Properties predicted by machine learning for known or invented materials (not simulated directly)

When Cu2Al3Na3Si4Se12S3 (space group No. 82) is calculated with ML-HSEsol, the electronic dielectric constant is 4.75. We ran ML-HSE06 on ZrGa5Sc3O14 (space group No. 150) and found that its electronic dielectric constant is 3.68. We ran ML-r²SCAN and r²SCAN+rVV10 on Rb2AgBr3Cl (space group Amm2) and found that its electronic dielectric constant is 3.86. When Ra2CuHgO4 (space group Cc) is calculated with ML-r²SCAN, the electronic dielectric constant is 4.84. We ran ML-r²SCAN on RuTiS3 (space group No. 6) and found that its electronic contribution to the dielectric constant from r2SCAN is 19.6. When Al3AgAs2Te2 (space group No. 42) is calculated with ML-r²SCAN and r²SCAN+rVV10, the electronic dielectric constant is 8.3. When CsHoSiS4 (space group I4mm) is calculated with ML-HSE06, the electronic dielectric constant is 4.32. When C10H9NO2Se (space group R3m) is calculated with ML-r²SCAN and r²SCAN+rVV10, the electronic dielectric constant is 3.07. When Ba(IO3)2 (space group Pbcn) is calculated with ML-r²SCAN, the electronic dielectric constant is 3.61. When ScAlGa2O6 (space group No. 15) is calculated with ML-r²SCAN+U and HSE06, the electronic dielectric constant is 3.49. We ran ML-r²SCAN on Nd2B6O13 (space group No. 33) and found that its electronic dielectric constant is 3.29. When Mg3GeS4 (space group No. 31) is calculated with ML-HSE06, the electronic dielectric constant is 4.84. When Ti2HfO6 (space group No. 136) is calculated with ML-HSE06, the electronic dielectric constant is 5.34. We ran ML-r²SCAN on Ga2TlCsS4 (space group No. 15) and found that its electronic contribution to the dielectric constant from r2SCAN is 5.02. When AuSnS5 (space group No. 1) is calculated with ML-HSE06, the electronic dielectric constant is 7.51. We ran ML-HSE06 on HfMg3O5 (space group No. 14) and found that its electronic dielectric constant is 3.33. When Al2SiSe (space group No. 122) is calculated with ML-HSE06, the electronic dielectric constant is 8.6. We ran ML-r²SCAN on AgYCaSe3 (space group No. 12) and found that its electronic dielectric constant is 7.15. We ran ML-HSE06 on MgBaNaKI6 (space group No. 9) and found that its electronic dielectric constant is 3.34. When Zn2Mg3Ca3O8 (space group No. 147) is calculated with ML-r²SCAN, the electronic contribution to the dielectric constant from r2SCAN is 3.51. When ScBiSe3 (space group No. 11) is calculated with ML-r²SCAN and r²SCAN+rVV10, the electronic dielectric constant is 9.9. When HoHf3B8O19 (space group Pnma) is calculated with ML-r²SCAN+U and HSE06, the electronic dielectric constant is 3.36. When Lu3NdSi2Ge2O14 (space group No. 166) is calculated with ML-HSE06, on the structure from r²SCAN, the electronic dielectric constant is 3.63. We ran ML-HSE06 on Si3As6Se5S10 (space group No. 2) and found that its electronic dielectric constant is 5.89.